Machine-learning estimates for known or invented materials (not first-principles results)

## amorphous As57Te43
ML-r2SCAN with HSE06's shift results
remark: a learned potential made the glass; this method failed a lab check
estimated Tauc bandgap E_g: 0.67 eV

## amorphous Al81B19 oxide
ML-r2SCAN with HSE06's shift results
remark: a learned potential made the glass; this method failed a lab check
estimated Tauc bandgap E_g: 5.92 eV